Machine-learning estimates, not calculations

ML-estimated DFT-HSE06 gives the (K_i–Cu_C) defect complex in 4H-silicon carbide [P63mc, no. 186] a complex binding energy for Cu_C¹⁺ + K_i¹⁺ -> (Cu_C-K_i)²⁺ (positive means attraction) of 0.15 eV.
ML-DFT-HSE06 gives the (H_i–C_Hf) defect complex in ferroelectric orthorhombic hafnia a complex binding energy for C_Hf⁰ + H_i¹⁻ -> (C_Hf-H_i)¹⁻ (positive means attraction) of 2.66 eV.